Estimated by a model fitted to DFT

formula	space group	system	method	result
silicon	-	extra Cr atom between lattice sites in the first coordination shell of an interstitial Cr atom	ML-HSE06	charge-neutral pair binding energy 0.98 eV
α-quartz SiO2	-	substitutional F on the O site immediately neighbouring a single S atom replacing O	surrogate HSE06	binding energy (attraction positive) for F_O(+1) + S_O(+1) → F_O–S_O(+2) -0.47 eV
tetragonal SrTiO3	-	K_Sr-Zr_Ti pair	surrogate HSE06	binding energy of the 0 complex -0.04 eV
bixbyite In2O3	Ia-3	S_O-Ni_i complex	estimated HSE06	binding energy (positive if they attract) (between neutral defects) 0.29 eV
bulk 2H-WSe2	-	nearest-neighbor pair of Ta on the W site and substitutional Sn on the W sublattice	estimated HSE06	binding energy with the Fermi level at mid-gap -0.5 eV
baddeleyite (ZrO2)	-	nearest-neighbour pair of K substituting for Zr and substitutional Zn on the Zr site	estimated HSE06	energy lowering upon pairing, K_Zr(-3) + Zn_Zr(-2) → K_Zr–Zn_Zr(-5) -0.54 eV
rutile SnO2	-	Ni_Sn-Si_Sn complex	ML-predicted HSE06	binding energy (positive if they attract) (Fermi level at the conduction band's bottom) 0.2 eV
zinc-blende CdTe	F-43m	Ge on Cd's site next to Zn on Cd's site	estimated HSE06	binding energy of the 0 complex 0.11 eV
hafnon, HfSiO4	-	Na substituting for Hf beside a Ge_Hf substitution	ML-HSE06	binding energy (positive if they attract) (Ge_Hf(0) + Na_Hf(-1) → Ge_Hf–Na_Hf(-1)) 0.59 eV
α-Al2O3	-	F on O's site next to Se on O's site	ML-HSE06	charge-conserving binding energy for F_O(+1) + Se_O(+1) → F_O–Se_O(+2) -0.1 eV
Hf0.5Zr0.5O2 in hafnia's polar orthorhombic form, with Hf and Zr in alternate (001) planes	-	Ag_Zr substitutional defect adjacent to a single C interstitial	estimated HSE06	binding energy (positive if they attract) (Ag_Zr(-3) + C_i(-2) → Ag_Zr–C_i(-5)) -0.28 eV
tetragonal SnO	-	Re on the Sn sublattice with substitutional S on the O site as its nearest neighbour	ML-estimated HSE06	E_B (neutral) 0.13 eV
SiGe, ordered as zinc blende (the real alloy is random)	-	As_Si-O_Ge pair	ML-estimated HSE06	stabilization energy of the pair in As_Si(+1) + O_Ge(-2) → As_Si–O_Ge(-1) 1.66 eV
cubic BAs	F-43m	single Cl atom replacing As next to a single F atom replacing As	estimated HSE06	binding energy for Cl_As(0) + F_As(0) → Cl_As–F_As(0) 1.68 eV
cubic BN	-	C on B's site next to Si on B's site	surrogate HSE06	binding energy in the neutral charge state 2.17 eV
cubic Y2O3	-	nearest-neighbor pair of a H interstitial and interstitial Be	estimated HSE06	complex binding energy for total charge -1 0.13 eV
zinc-blende ZnTe	-	Fe interstitial and Co at an interstitial site on neighbouring sites	ML-HSE06	pair binding energy for a Fermi level at mid-gap 0.25 eV
zinc-blende ZnSe	F-43m	carbon atom occupying a selenium site next to a zinc vacancy	ML-predicted HSE06	binding energy with pair and constituents neutral 1.66 eV
4H-SiC	-	complex of Zn substituting for Si and F on the C sublattice at nearest-neighbour separation	surrogate HSE06	binding energy of the complex formed via F_C(+3) + Zn_Si(-2) → F_C–Zn_Si(+1) 4.16 eV
2H-MoS2	-	V_S-O_i pair	ML-HSE06	binding energy evaluated at the valence band's top 1.15 eV
β-Ga2O3	-	vacant Ga site beside the Ga vacancy	surrogate HSE06	binding energy of the neutral pair 1.65 eV
hexagonal La2O3	-	Si_La substitution beside a Si_La substitution	surrogate HSE06	binding energy of the +2 complex 0.33 eV
anatase TiO2	-	B_Ti-La_Ti complex	ML-estimated HSE06	pair binding energy (B_Ti(0) + La_Ti(+1) → B_Ti–La_Ti(+1)) 1.39 eV
monoclinic HfO2	-	extra F atom between lattice sites paired with Fe substituting for Hf at nearest-neighbour distance	surrogate HSE06	binding energy (positive if they attract) (Fermi level at mid-gap) -0.05 eV